Si₀.₁₀₈C₀.₈₉₂:H glass (26 at.% H, mass density 2.151 g cm⁻³)
functional: ML-r²SCAN+rVV10
remark: a learned potential made the glass
Young modulus: 176 GPa

TiZrScOx glass (Ti:Zr:Sc = 83:9:8)
functional: ML-r²SCAN+rVV10
remark: a learned potential made the glass
Young modulus: 127 GPa

amorphous Zr53Nb26Hf21 oxide
functional: ML-r²SCAN+rVV10
remark: a learned potential made the glass
Young modulus: 125 GPa

glassy Zr–Co–Ni (68 at.% Zr, 20 at.% Co and 12 at.% Ni)
functional: ML-r2SCAN
remark: a learned potential made the glass; the modulus is about 15% above a fully relaxed glass's
Young modulus: 74 GPa

Sn₀.₇₃Hf₀.₂₃Zn₀.₀₄Ox glass
functional: ML-r²SCAN+rVV10
remark: a learned potential made the glass
Young modulus: 132 GPa

Al-Ca-Y-O-N glass (cation ratio Al:Ca:Y = 54:35:11, N/(N+O) = 0.06)
functional: ML-r²SCAN+rVV10
remark: a learned potential made the glass
Young modulus: 103 GPa

Ge–Sb–Te glass (26 at.% Ge, 32 at.% Sb and 42 at.% Te)
functional: ML-r²SCAN+rVV10
remark: a learned potential made the glass
Young modulus: 27.3 GPa

amorphous B72Si17N11 at 2.293 g/cm³
functional: ML-r²SCAN+rVV10
remark: a learned potential made the glass
Young modulus: 219 GPa

Zr-La-O-N glass (cation ratio Zr:La = 77:23, N/(N+O) = 0.5)
functional: ML-r²SCAN+rVV10
remark: a learned potential made the glass
Young modulus: 123 GPa

Ni–C glass (12 at.% Ni and 88 at.% C, mass density 3.299 g cm⁻³)
functional: ML-r²SCAN+rVV10
remark: a learned potential made the glass
Young modulus: 650 GPa

P-Si-O-N glass (cation ratio P:Si = 96:4, N/(N+O) = 0.16)
functional: ML-r²SCAN+rVV10
remark: a learned potential made the glass
Young modulus: 68 GPa

amorphous Ag15Ga8Si7Se70
functional: ML-r²SCAN+rVV10
remark: a learned potential made the glass
Young modulus: 24.1 GPa

Sb–Se–S glass (17 at.% Sb, 18 at.% Se and 65 at.% S)
functional: ML-r²SCAN+rVV10
remark: a learned potential made the glass
Young modulus: 14.4 GPa

amorphous Mg55Mo17La16Si12 oxide
functional: ML-r²SCAN+rVV10
remark: a learned potential made the glass
Young modulus: 94 GPa

Ga–Si–Te–Se glass (7 at.% Ga, 24 at.% Si, 39 at.% Te and 30 at.% Se)
functional: ML-r²SCAN+rVV10
remark: a learned potential made the glass
Young modulus: 16.0 GPa

amorphous Li37In36Si27 oxide
functional: ML-r²SCAN+rVV10
remark: a learned potential made the glass
Young modulus: 85 GPa

amorphous Ge43In11Sb13As33
functional: ML-r²SCAN+rVV10
remark: a learned potential made the glass
Young modulus: 52.4 GPa

glassy W–Nb–Ta–B (74 at.% W, 16 at.% Nb, 6 at.% Ta and 4 at.% B)
functional: ML-r2SCAN
remark: a learned potential made the glass; the modulus is about 15% above a fully relaxed glass's
Young modulus: 205 GPa

Si₀.₄₂La₀.₃₁Ti₀.₁₆Ta₀.₁₁Ox glass
functional: ML-r²SCAN+rVV10
remark: a learned potential made the glass
Young modulus: 79 GPa

amorphous Bi79Ti16Sn5 oxide
functional: ML-r²SCAN+rVV10
remark: a learned potential made the glass
Young modulus: 51.8 GPa

amorphous Si63Mg30Al7 oxide
functional: ML-r²SCAN+rVV10
remark: a learned potential made the glass
Young modulus: 83 GPa

amorphous Fe62Al24Mo6Cr8
functional: ML-r2SCAN
remark: a learned potential made the glass; the modulus is about 15% above a fully relaxed glass's
Young modulus: 137 GPa

Hf₀.₄₂W₀.₃₈Ge₀.₂Ox glass
functional: ML-r²SCAN+rVV10
remark: a learned potential made the glass
Young modulus: 61 GPa

amorphous Ge51Se40S9
functional: ML-r²SCAN+rVV10
remark: a learned potential made the glass
Young modulus: 32.2 GPa